Ga₂Rh₂Dy in P4/nmm, (001) surface by ML-DFT-r2SCAN => work function 3.40 eV
Al₃AgLa in Cmcm, (010) surface by ML-DFT-r2SCAN => work function 3.94 eV